## Cs2BePuSe4 [Fddd]
ML-HSE06 results
predicted direct band gap: 1.09 eV

## Au₂CuTaTe₄ [P4̄2c, tetragonal]
ML-r²SCAN results
predicted direct band gap: 1.48 eV

## K3Ba2NbO6 [C2/m]
ML-r²SCAN results
predicted direct band gap: 3.64 eV

## K₅P₃Ti [P2₁/c, monoclinic]
ML-r²SCAN results
predicted direct band gap: 1.34 eV

## Cu₃O₆PTa₂ [Cmcm, orthorhombic]
ML-r²SCAN results
predicted direct band gap: 0.86 eV

## RbH2PO2 [C2/m]
ML-HSE06 results
predicted direct band gap: 6.91 eV

## CaO₂Sn [Pmmn, orthorhombic]
ML-HSE06 results
predicted direct band gap: 1.34 eV

## Au₁₀F₆H₁₄N₂O₄V₂ [P1̄, triclinic]
ML-r2SCAN+rVV10 results
predicted direct band gap: 0.63 eV

## Cs2TiSe3 [C2/m]
ML-HSE06 results
predicted direct band gap: 2.34 eV

## AgCsO₇SrV₂ [P2₁/m, monoclinic]
ML-r²SCAN results
predicted direct band gap: 2.99 eV

## La2Ta3Mn3O16 [R3]
ML-r2SCAN+U results
predicted direct band gap: 1.39 eV

## Sr2ZrTiO6 [P21/c]
ML-HSE06 results
predicted direct band gap: 4.24 eV

## Rb2YBr8 [C2/m]
ML-r2SCAN+rVV10 results
predicted direct band gap: 1.57 eV

## Na₄O₆PdV [C2, monoclinic]
ML-HSE06 results
predicted direct band gap: 2.42 eV

## BaBiGaHfS6 [Pc]
ML-HSEsol results
predicted direct band gap: 2.44 eV

## Cu₂GeO₉Pt₂Zr [P3̄1m, trigonal]
ML-r²SCAN results
predicted direct band gap: 0.88 eV

## O₆Rh₂SnZn [C2/m, monoclinic]
ML-HSE06 results
predicted direct band gap: 3.13 eV

## Ag₂Hf₂O₇Pb [I4/mmm, tetragonal]
ML-HSE06 results
predicted direct band gap: 2.13 eV

## Bi₃S₆Y [P2₁/m, monoclinic]
ML-HSE06 results
predicted direct band gap: 1.94 eV

## C4H8Ge16O2 [P-1]
ML-HSE06 results
predicted direct band gap: 1.68 eV

## HfO₄V₂ [C2/m, monoclinic]
ML-r2SCAN+U results
predicted direct band gap: 1.84 eV

## Bi₂CaSe₄Sn [I222, orthorhombic]
ML-HSE06 results
predicted direct band gap: 0.57 eV

## C₂₈H₂₆Cu₂N₆Te₄ [P1̄, triclinic]
ML-HSE06 results
predicted direct band gap: 2.34 eV

## ordered Ca₀.₂₅Sr₀.₇₅F₂ [I4/mmm, tetragonal]
ML-r2SCAN+rVV10 results
predicted direct band gap: 7.69 eV